Neural-network predictions for possibly hypothetical materials (not calculations)

When La0.5Bi0.5Ga0.75In0.25O3/LaGaO3 on AgSbO3(001) is calculated with an ML model of a dielectric-dependent hybrid + spin-orbit coupling (remark: this method failed a lab check), the hole barrier from the first layer into the second is 0.82 eV.
We ran an ML model of a dielectric-dependent hybrid + spin-orbit coupling on the β-(Al0.375Ga0.625)2O3–β-Al1.25In0.5Ga0.25O3 heterointerface, strained to β-Al0.5Ga1.5O3 (010) (remark: this method failed a lab check) and found that its hole barrier from the first layer into the second is 0.14 eV.
We ran an ML model of a dielectric-dependent hybrid + spin-orbit coupling on the β-Al0.75In0.5Ga0.75O3–β-(In0.125Ga0.875)2O3 heterointerface, strained to β-Ga2O3 (010) (remark: this method failed a lab check) and found that its hole barrier from the first layer into the second is 0.08 eV.
When the KTa0.5Sb0.5O3–LaAl0.75Y0.25O3 heterointerface, strained to SrTiO3 (001) is calculated with an ML model of a dielectric-dependent hybrid + spin-orbit coupling (remark: this method failed a lab check), the hole barrier from the first layer into the second is -0.59 eV.
We ran an ML model of a dielectric-dependent hybrid + spin-orbit coupling on β-AlGaO3/β-Al0.75In0.25GaO3 on β-Al0.25Ga1.75O3(−201) (remark: this method failed a lab check) and found that its hole barrier from the first layer into the second is -0.26 eV.
We ran an ML model of a dielectric-dependent hybrid + spin-orbit coupling on the AgTaO3–BiAlO3 heterointerface, strained to GdScO3 (001) (remark: this method failed a lab check) and found that its hole barrier from the first layer into the second is 0.07 eV.
When Sr0.5Pb0.5SnO3/K0.5Ag0.5Nb0.5Sb0.5O3 on GdScO3(001) is calculated with an ML model of a dielectric-dependent hybrid + spin-orbit coupling (remark: this method failed a lab check), the hole barrier from the first layer into the second is 0.52 eV.
We ran an ML model of a dielectric-dependent hybrid + spin-orbit coupling on the PbSnO3–BaTiO3 heterointerface, strained to PbHf0.25Ti0.75O3 (001) (remark: this method failed a lab check) and found that its hole barrier from the first layer into the second is 0.24 eV.
When KTaO3/SrHfO3 on BaHf0.5Sn0.5O3(001) is calculated with an ML model of a dielectric-dependent hybrid + spin-orbit coupling (remark: this method failed a lab check), the hole barrier from the first layer into the second is 0.52 eV.
We ran an ML model of a dielectric-dependent hybrid + spin-orbit coupling on the KTaO3–LaScO3 heterointerface, strained to BaSnO3 (001) (remark: this method failed a lab check) and found that its hole barrier from the first layer into the second is 0.14 eV.
When β-Al0.75In0.5Ga0.75O3/β-Al0.75Ga1.25O3 on β-Al0.75Ga1.25O3(010) is calculated with an ML model of a dielectric-dependent hybrid + spin-orbit coupling (remark: this method failed a lab check), the hole barrier from the first layer into the second is 0.09 eV.
We ran an ML model of a dielectric-dependent hybrid + spin-orbit coupling on the La0.5Y0.5ScO3–SrSnO3 heterointerface, strained to Ba0.5Pb0.5TiO3 (001) (remark: this method failed a lab check) and found that its hole barrier from the first layer into the second is 0.78 eV.
When the AgTaO3–CaHfO3 heterointerface, strained to PrScO3 (001) is calculated with an ML model of a dielectric-dependent hybrid + spin-orbit coupling (remark: this method failed a lab check), the hole barrier from the first layer into the second is 1.02 eV.
When PbHfO3/BaSnO3 on Ba0.5Ca0.5TiO3(001) is calculated with an ML model of a dielectric-dependent hybrid + spin-orbit coupling (remark: this method failed a lab check), the hole barrier from the first layer into the second is 1.50 eV.
We ran an ML model of a dielectric-dependent hybrid + spin-orbit coupling on the LaAl0.25In0.75O3–NaSbO3 heterointerface, strained to SrZr0.5Hf0.5O3 (001) (remark: this method failed a lab check) and found that its hole barrier from the first layer into the second is 0.50 eV.
We ran an ML model of a dielectric-dependent hybrid + spin-orbit coupling on the PbSnO3–LaLu0.75Y0.25O3 heterointerface, strained to KTaO3 (001) (remark: this method failed a lab check) and found that its hole barrier from the first layer into the second is 0.01 eV.
We ran an ML model of a dielectric-dependent hybrid + spin-orbit coupling on the La0.5Bi0.5LuO3–BaSnO3 heterointerface, strained to LaInO3 (001) (remark: this method failed a lab check) and found that its hole barrier from the first layer into the second is 1.50 eV.
We ran an ML model of a dielectric-dependent hybrid + spin-orbit coupling on the β-(Al0.75In0.25)2O3–β-Ga2O3 heterointerface, strained to β-In0.5Ga1.5O3 (001) (remark: this method failed a lab check) and found that its hole barrier from the first layer into the second is -0.34 eV.
We ran an ML model of a dielectric-dependent hybrid + spin-orbit coupling on the La0.5Bi0.5ScO3–BaTiO3 heterointerface, strained to SrTiO3 (001) (remark: this method failed a lab check) and found that its hole barrier from the first layer into the second is 0.85 eV.
We ran an ML model of a dielectric-dependent hybrid + spin-orbit coupling on the Ba0.5Sr0.5TiO3–KTaO3 heterointerface, strained to YInO3 (001) (remark: this method failed a lab check) and found that its hole barrier from the first layer into the second is 0.37 eV.
When the β-Al0.25In0.25Ga1.5O3–β-(Al0.25Ga0.75)2O3 heterointerface, strained to β-Ga2O3 (010) is calculated with an ML model of a dielectric-dependent hybrid + spin-orbit coupling (remark: this method failed a lab check), the hole barrier from the first layer into the second is -0.06 eV.
We ran an ML model of a dielectric-dependent hybrid + spin-orbit coupling on the Y0.5Bi0.5InO3–BaTiO3 heterointerface, strained to KTa0.25Nb0.75O3 (001) (remark: this method failed a lab check) and found that its hole barrier from the first layer into the second is 0.62 eV.
When the β-Sc2O3–β-Al0.5In0.5GaO3 heterointerface, strained to β-In0.25Ga1.75O3 (010) is calculated with an ML model of a dielectric-dependent hybrid + spin-orbit coupling (remark: this method failed a lab check), the hole barrier from the first layer into the second is -0.11 eV.
When Ca0.5Pb0.5Zr0.25Ti0.75O3/SrZr0.75Hf0.25O3 on SrTiO3(001) is calculated with an ML model of a dielectric-dependent hybrid + spin-orbit coupling (remark: this method failed a lab check), the hole barrier from the first layer into the second is 1.75 eV.